{"compound": "triclinic C₁₈H₂₄N₂O₁₀Se₂", "space_group": "P1̄", "method": "ML-r2SCAN+rVV10 shifted to the HSE06 gap", "estimated onset above band gap [eV]": 0.077}
{"compound": "orthorhombic Co₂O₄TlZn", "space_group": "Imm2", "system": "300 K", "method": "ML-r2SCAN+U", "median speed (heat carriers) [km/s]": 1.74}
{"compound": "SrMn28Al7Ge7C3", "space_group": "C2/m", "method": "ML-r²SCAN", "size of the spin polarisation at Fermi level [%]": 1.0}
{"compound": "orthorhombic Cl₄FeLi₂", "space_group": "Cmmm", "method": "ML-r2SCAN+U", "distance to the next conduction band of its spin [eV]": 0.07}